Estimated by a model fitted to DFT

## monoclinic ZrO2 (P21/c), P on O's site next to Ta on Zr's site
ML-estimated DFT-HSE06 results
Eb (positive means attraction) for (P_O–Ta_Zr)^+4 from P_O^+3 + Ta_Zr^+1: -0.27 eV

## 2H-tungsten disulfide (P63/mmc, no. 194), K interstitial complexed with F on the S site
surrogate DFT-HSE06 results
Eb (positive means attraction) for (F_S–K_i)^0 from F_S^-1 + K_i^+1: 0.86 eV

## sinoite (disilicon dinitride oxide), Li interstitial complexed with Sc on the Si site
ML-predicted DFT-HSE06 results
remark: shallow levels aren't counted
transition level ε(+1/0) measured from the VBM: 0.32 eV

## magnesium oxide (Fm-3m, no. 225), Hf on the Mg site complexed with C on the Mg site
ML-predicted DFT-HSE06 results
remark: shallow levels aren't counted
transition level ε(-2/-3) measured from the VBM: 6.27 eV

## ordered Hf0.5Zr0.5O2 (Pc, no. 7), Fe on the Hf site complexed with Al on the Zr site, long-range-ordered alloy
ML-estimated DFT-HSE06 results
Eb (positive means attraction) for (Al_Zr–Fe_Hf)^-3 from Al_Zr^-1 + Fe_Hf^-2: -0.08 eV

## beta-gallium oxide, Ga self-interstitial complexed with Nb on the Ga site
ML-estimated DFT-HSE06 results
Eb (positive means attraction) for (Nb_Ga–Ga_i)^+3 from Nb_Ga^0 + Ga_i^+3: 0.75 eV

## C-type yttrium oxide, Li on the Y site complexed with Cl on the O site
estimated DFT-HSE06 results
Eb (positive means attraction) for n-type limit, EF = Ec: 0.96 eV

## CuAu-I ordered In0.5Ga0.5As (P-4m2, no. 115), As vacancy complexed with Zr on the Ga site, long-range-ordered alloy
surrogate DFT-HSE06 results
Eb (positive means attraction) for neutral pair from neutral constituents: 0.31 eV